Surrogate-model predictions

When a tetragonal TiAlN2(001) [rock salt (100)]/cubic gallium antimonide (100) junction is calculated with ML-estimated r2SCAN+rVV10 (remark: this method failed a lab check: work of separation), the work of separation per unit area is 1.28 J/m^2.
When a cubic lanthanum monotelluride (100)/orthorhombic calcium chloride (100) junction is calculated with ML-estimated r2SCAN+rVV10 (remark: this method failed a lab check: work of separation), the work of separation per unit area is 0.32 J/m^2.
We ran ML-estimated r2SCAN+rVV10 on a hexagonal lithium peroxide (10-12)/tetragonal mercuric iodide (001) junction and found that its work of separation per unit area is 0.39 J/m^2.
When a rhombohedral potassium bromate (11-20)/cubic strontium fluoride (111) junction is calculated with ML-estimated r2SCAN+rVV10, the work of separation per unit area is 0.4 J/m^2.
We ran ML-estimated r2SCAN+rVV10 on a monoclinic Pt5Se4(001)/scheelite calcium tungstate (112) junction (remark: this method failed a lab check: work of separation) and found that its work of separation per unit area is 0.46 J/m^2.
We ran ML-estimated r2SCAN+rVV10 on P63/mmc Hf(0001) on P-6m2 LiPd(10-10) and found that its work of separation per unit area is 4.15 J/m^2.
When a tetragonal magnesium silicon arsenide (100)/monoclinic manganese phosphorus trisulfide (001) junction is calculated with ML-estimated r2SCAN+rVV10, the work of separation per unit area is 0.38 J/m^2.
We ran ML-estimated r2SCAN+rVV10 on a tetragonal Mo3B2(100)/zircon-type zirconium silicate (110) junction (remark: this method failed a lab check: work of separation) and found that its work of separation per unit area is 1.41 J/m^2.
We ran ML-estimated r2SCAN+rVV10 on a cubic LaCd(100)/orthorhombic calcium titanate (001) junction (remark: this method failed a lab check: work of separation) and found that its work of separation per unit area is 1.73 J/m^2.
We ran ML-estimated r2SCAN+rVV10 on a cubic lanthanum(111)/layered lithium niobite (0001) junction (remark: this method failed a lab check: work of separation) and found that its work of separation per unit area is 0.83 J/m^2.
When a tetragonal niobium phosphide (001)/scheelite calcium tungstate (001) junction is calculated with ML-estimated r2SCAN+rVV10 (remark: this method failed a lab check: work of separation), the work of separation per unit area is 1.84 J/m^2.
We ran ML-estimated r2SCAN+rVV10 on Fd-3m LaNi2(111) on P63/mmc Tl(0001) and found that its work of separation per unit area is 1.66 J/m^2.